Th₂TeS₃ (space group P3̄m1), 300 K
functional: ML-r2SCAN+rVV10
lattice contribution to the thermal diffusivity: 3.01 mm²/s

Cr₂NbS₂Br₄Cl₄ (space group I4/mmm)
functional: ML-r2SCAN+rVV10
electron effective mass in the ab plane: 3.8 m0

Mn₄AuRh₃La₂ (space group P4̄m2)
functional: ML-r²SCAN
R(650 nm): 54.5 %

C₄H₂O₃ (space group P2₁2₁2₁)
functional: ML-r2SCAN + SOC
spin splitting of the conduction band: 0.0 meV

Ti₄NiH₁₈C₃₀Br₁₄N₈ (space group P2₁/c)
functional: ML-r2SCAN+rVV10
Debye temperature (ΘD): 242 K

film of LaCd(100) on Te(101̄0)
functional: ML-r2SCAN+rVV10 with HSE06 band edges
remark: this method failed a lab check
p-type SBH: 0.10 eV

TaRhSr₂O₆ (space group I4/m), substitutional W impurity at the Ta site
functional: ML-HSE06
remark: further charges may be stable
charge-state transition level (0/+) under the CBM: 0.74 eV

amorphous (SiO₂)₀.₉₂₅(Bi₂O₃)₀.₀₇₅
functional: ML-r2SCAN+rVV10
remark: a learned potential made the glass
mean cationic coordination number ⟨CN⟩: 4.04

NiCu₂Cr₆Hf₇ (space group C2/m)
functional: ML-r²SCAN
minimum plasma frequency: 1.45 eV

SrCN₂ (101̄0) (space group R3̄c)
functional: ML-r²SCAN
predicted band gap at the surface: 3.06 eV

Rh₃IrSc₄Zr₈ (space group Pmma)
functional: ML-r²SCAN
ε2^inter(3 eV): 14.4

SnPdCu₂Se₃S (space group Cm)
functional: ML-r²SCAN
predicted SOC-corrected band gap: 0.00 eV